Surrogate-model predictions

GeO2 [P42/mnm], interstitial Sb diffusion, rutile, charge +5 | ML-predicted r2SCAN | diffusion barrier: 1.98 eV